Within ML-DFT (r2SCAN), Au$_4$Ca$_5$Rh (P4/mmm) is found to have a least unscreened plasma energy over polarisations of 5.30 eV.

Within ML-DFT (r2SCAN), Ca$_2$CuPd$_2$ (Immm) is found to have a least unscreened plasma energy over polarisations of 3.99 eV.

Within ML-DFT (r2SCAN), Au$_2$Ba$_2$Ca (P4/mbm) is found to have a least unscreened plasma energy over polarisations of 2.53 eV.

Within ML-DFT (r2SCAN), Co$_3$Cu$_5$Hf$_5$In$_2$Pt$_2$Zr$_3$ (C2/m) is found to have a least unscreened plasma energy over polarisations of 1.70 eV.